ML-r²SCAN predicts that SrLa5In6 (P2/m) has an ε2 at 633 nm of 22.9.
ML-r2SCAN+rVV10 shifted to the HSE06 gap predicts that CsSnPO4 (Pnma) has a threshold energy for direct absorption of 10 per micrometer of 4.86 eV.
ML-r²SCAN predicts that FPt5Au7 (Imm2) has a real part ε1 of the complex permittivity for 633 nm light of -8.4.
ML-r²SCAN predicts that RhCrB4 (I-4m2) has an RMS Fermi velocity of 3.10 ×10⁵ m/s.